Properties predicted by machine learning for materials that may not exist.

Calculations on monoclinic Nb1 O4 Rh1 (space group C2/m, No. 12) (at 300 K) with ML-r2SCAN+U yield a lattice contribution to thermal conductivity in the isotopically pure limit of 22.4 W/m·K.